Task: estimate the ML-r2SCAN result for the (0 1 1) surface of Sm3GaB (No. 62).
Answer: work function Φ 2.87 eV

Q: What does ML-r²SCAN on a learned potential's paths give for Cu migration by the interstitial mechanism in Cu2CoSiS4 (I-42m) (charge: 1, path: the easiest)?
A: The migration energy barrier is 0.19 eV.

Task: estimate the ML-r2SCAN result for Ca6N3Cl2F (P-3m1).
Answer: hole effective mass 7.8 m₀

Task: estimate the ML-r²SCAN+rVV10 result for Sr0.46Si0.43Zn0.11O1.43 glass (remark: a learned potential made the glass).
Answer: per-atom formation energy -3.07 eV/atom

Task: estimate the ML-r2SCAN result for Sn7GeO8(SO4)8 (P-1).
Answer: hole effective mass 16.4 m₀

Task: estimate the ML model of a dielectric-dependent hybrid + spin-orbit coupling result for the interface of β-In0.25Al0.75GaO3 with β-In0.5Al0.5GaO3 (substrate: β-Ga2O3(001)) (remark: this method failed a lab check).
Answer: barrier height for electrons going from β-Al0.75In0.25GaO3 to β-Al0.5In0.5GaO3 -0.47 eV

Q: What does ML-r²SCAN+U give for Ba2CrBiMn2F14 (No. 2)?
A: The conduction-band effective mass is 11.5 m₀.

Q: What does ML-r²SCAN+rVV10 give for the (1 1 0) surface of ZnThN2 (No. 26)?
A: The valence band maximum below the vacuum level is 3.79 eV.

Q: What does ML-r2SCAN give for the (112) surface of Ta8InC4 (C2/m)?
A: The E_surf is 2.44 J/m2.

Task: estimate the ML model of a dielectric-dependent hybrid + spin-orbit coupling result for the interface of Ag0.5K0.5TaO3 with La0.5Bi0.5Al0.25Sc0.75O3 (substrate: SrTiO3(001)) (remark: this method failed a lab check).
Answer: barrier height for electrons going from K0.5Ag0.5TaO3 to La0.5Bi0.5Al0.25Sc0.75O3 0.84 eV

Q: What does ML-HSE06 + spin-orbit coupling give for the interface of In0.8125Ga0.1875As0.375P0.625 with Al0.3125Ga0.6875As0.25P0.75 (substrate: GaAs(001)) (remark: this method failed a lab check)?
A: The barrier height for holes going from In0.8125Ga0.1875As0.375P0.625 to Al0.3125Ga0.6875As0.25P0.75 is 0.30 eV.

Task: estimate the ML-r2SCAN result for a neutral Lu vacancy in Lu2Pd2Pb (P4/mbm) (Lu-rich).
Answer: formation energy 3.01 eV

Task: estimate the ML-RPBE result for the (0 1 -1) surface of Pd13C2 (No. 2).
Answer: work function Φ 4.73 eV

Task: estimate the ML-r²SCAN+rVV10 result for Sr5TeS4 (C2/m) (remark: without LO-TO splitting).
Answer: highest Γ-point phonon frequency 243 1/cm

Q: What does ML-r²SCAN+rVV10 give for TiAl(101) on Ca-ended CaZrO3(010) (orthorhombic perovskite structure) (remark: this method failed a lab check)?
A: The ideal work of separation (W_sep) is 1.38 J/m2.

Q: What does ML-r²SCAN+rVV10 with HSE06 band edges give for a BaF2(111) (Fm-3m)/HfZrO4(001) (P21) [ferroelectric hafnia (100)] junction?
A: The barrier height for holes going from BaF2 to HfZrO4 is -2.25 eV.

Task: estimate the ML model of the study of adsorption in HSE06 (starting from r²SCAN+rVV10's structures) result for the (110) surface of Y3ZrIr4 (P4/mmm).
Answer: CO adsorption energy (HSE06) -2.46 eV

Task: estimate the ML-r²SCAN+rVV10 result for WAs2Te2O10 (No. 15).
Answer: hole effective mass 2.63 m₀

Q: What does ML-r2SCAN give for BaRu(BO3)2 (No. 148)?
A: The conduction-band effective mass is 5.2 m₀.

Task: estimate the ML-r²SCAN with hybrid band edges result for the a-Al0.9Y0.1O1.5/GaP interface (remark: a learned potential made the glass; this method failed a lab check).
Answer: conduction band offset (Al0.9Y0.1O1.5 relative to GaP) 1.74 eV

Q: What does ML-r²SCAN+rVV10 give for monolayer SnS2 on ZrN(100)?
A: The unrelaxed W_sep is 2.96 J/m2.

Task: estimate the ML-r2SCAN result for the (1 2 1) surface of AgIr2 (No. 62).
Answer: E_surf 1.77 J/m2

Task: estimate the ML-r2SCAN result for Ca4NbCu3 (Pmm2).
Answer: resistivity ρ at 300 K 43.8 μΩ·cm

Q: What does ML-r2SCAN give for the (31-1) surface of Co2SnRh3O (C2/m)?
A: The E_surf is 1.42 J/m2.

Q: What does an ML model of the study of a defect (r²SCAN, against HSE06's band edges) give for Pd replacing Cu (PdCu) in RbIn2GaCu3AgTe7 (No. 5) (remark: further charges may be stable)?
A: The defect formation energy E_f (E_F at midgap, most favorable chemical potentials) is 1.00 eV.

Task: estimate the ML model of a dielectric-dependent hybrid + spin-orbit coupling result for the interface of β-In0.25Al0.75GaO3 with β-Ga0.75Al1.25O3 (substrate: β-Al0.5In0.25Ga1.25O3(−201)) (remark: this method failed a lab check).
Answer: barrier height for holes going from β-Al0.75In0.25GaO3 to β-Al1.25Ga0.75O3 0.31 eV

Task: estimate the ML-r2SCAN result for crystalline Hf3AlC4 on amorphous HfO2 with 2 O/nm² between them (remark: a learned potential made the glass; this method failed a lab check).
Answer: gate electrode EWF 3.47 eV

Q: What does ML-r²SCAN+rVV10 with HSE06 band edges give for Ti2AlC(0001) (P63/mmc)/ZnSiN2(010) (Pna21) (remark: this method failed a lab check)?
A: The n-type Schottky barrier is 1.76 eV.

Q: What does ML-r²SCAN+rVV10 give for Al0.64La0.18Ge0.18O1.59 glass (remark: a learned potential made the glass)?
A: The Young's modulus is 113 GPa.

Task: estimate the ML model of a dielectric-dependent hybrid + spin-orbit coupling result for the interface of LaY0.75Al0.25O3 with Ba0.5Pb0.5Hf0.25Sn0.75O3 (substrate: LaSc0.25In0.75O3(001)) (remark: this method failed a lab check).
Answer: barrier height for holes going from LaAl0.25Y0.75O3 to Ba0.5Pb0.5Hf0.25Sn0.75O3 0.00 eV

Task: estimate the ML-r²SCAN+rVV10 result for the Tl(0001)/HfO2(100) (polar orthorhombic hafnia type) interface (remark: this method failed a lab check).
Answer: ideal work of separation (W_sep) 0.45 J/m2

Task: estimate the ML-r²SCAN+U result for CaMg4Rh3O12 (No. 4).
Answer: modulus of rigidity (G) 77 GPa